Formula  Space group  Method  Remark  Predicted band gap E_g [eV]
Li2Si2Se5  C2/c  ML-HSE06  -  3.26
La2MgO4  Pnma  ML-HSE06  -  4.82
Ca2YGa3ZrPd2O14  C2  ML-HSE06  -  3.38
C11H10Cl2N4  C2/c  ML-HSE06  -  3.94
CsRbSc6In6(AsO2)2F40  P-1  ML-HSE06  -  5.86
CoSn(SO4)2  C2/m  ML-HSE06  -  4.52
Na2In3SbO8  R-3m  ML-HSE06  -  3.55
Ba2Al2S5  C2/c  ML-HSE06  -  4.23
Bi8Ge5O20(CO4)  I-4  ML-DD-r2SCANH with spin-orbit coupling  -  5.00
TiMoF8  Cmmm  ML-HSEsol  -  2.26
Ta2Te2Se  C2/m  ML-HSE06  -  0.00
CsKP2O6  P212121  ML-HSE06  -  6.91
Ni12Nb7IO32  P1  ML-HSE06  -  2.68
Li3Ce4Tm15U2S34  P3  ML-HSE06  4f levels left out  1.68
Na2Tm2US6  C2/m  ML-HSE06  4f levels left out  2.71
TiV(PO4)3  R-3  ML-HSE06  -  2.78
Cs2S2O5  P21/m  ML-HSE06  -  4.95
Ca2Ta2O7  C2/m  ML-G0W0 with spin-orbit coupling  -  7.25
RbEr2Cu3Se5  P21  ML-HSE06  4f levels left out  2.11
Na3SiTe3  P-31m  ML-DD-r2SCANH with spin-orbit coupling  -  2.88
AgCo2TiS4  I-42m  ML-HSE06  -  2.03
MgScPd2Al2  Pmn21  ML-HSE06  -  0.00
V15Cu2Te3O42  I41md  ML-HSE06  -  1.12
CaB2O4  Fmm2  ML-HSE06  -  7.55